KAgHgO2 (space group #62) was studied in ML-r²SCAN, where its αh equals 4.